Machine-learning estimates for materials that may not exist (not simulated directly)

compound & space group & case & theory & result \\
\hline
CdN$_2$(100) surface & Pna2$_1$ & - & an ML model of the study of adsorption in HSE06 (starting from r2SCAN+rVV10's structures) & adsorption energy of H by HSE06 0.4 eV \\
CuIn(001) surface & P4/nmm & - & ML-BEEF-vdW, on RPBE's structures & adsorption energy of S by BEEF-vdW -0.6 eV \\
AgGeTe(0001) surface & R$\bar{3}$m & - & ML-RPBE & adsorption energy of H by RPBE 0.8 eV \\
magnesium silicon arsenide(100) surface & I$\bar{4}$2d & - & ML-RPBE & adsorption energy of H by RPBE -0.1 eV \\
Cu$_2$CeSi$_2$(103) surface & #139 & - & an ML model of the study of adsorption in HSE06 (starting from r2SCAN's structures) & adsorption energy of CO by HSE06 -0.9 eV \\
Ag$_{11}$Ni$_2$(110) surface & I$\bar{4}$3m & - & ML-RPBE & adsorption energy of O by RPBE 1.0 eV \\
MnRuIrSi & F-43m & (110) surface & ML-r2SCAN & adsorption energy of C by r2SCAN 1.8 eV \\
GaO$_{12}$Sc$_7$(21$\bar{3}$1) surface & R$\bar{3}$ & - & an ML model of the study of adsorption in HSE06+D4 (starting from r2SCAN's structures) & adsorption energy of H by HSE06+D4 -0.6 eV \\
Cu$_2$Hf$_3$Se$_8$Ta(10$\bar{1}$1) surface & R$\bar{3}$m & - & ML-RPBE & adsorption energy of H by RPBE -0.2 eV \\
Cd$_2$S$_3$Zn(010) surface & Imm2 & - & ML-r2SCAN & adsorption energy of S by r2SCAN 0.9 eV \\
BiGaZn$_2$(113) surface & P4/mmm & - & ML-RPBE & adsorption energy of OH by RPBE 0.0 eV \\
AlBiO$_3$(110) surface & Pnma & - & an ML model of the study of adsorption in HSE06 (starting from r2SCAN's structures) & adsorption energy of H by HSE06 0.2 eV \\
KPdTe$_7$V$_5$(101) surface & Pbam & - & ML-r2SCAN & adsorption energy of S by r2SCAN -1.1 eV \\
CoB2 & P6/mmm & (10-11) surface & an ML model of the study of adsorption in HSE06+D4 (starting from r2SCAN's structures) & adsorption energy of H2O by HSE06+D4 -0.6 eV \\
BaSc$_4$Y(111) surface & F$\bar{4}$3m & - & an ML model of the study of adsorption in HSE06+D4 (starting from r2SCAN's structures) & adsorption energy of H by HSE06+D4 -1.2 eV \\
Y4Ir3Pd & P4/mmm & (114) surface & an ML model of the study of adsorption in HSE06+D4 (starting from r2SCAN's structures) & adsorption energy of S by HSE06+D4 -3.1 eV \\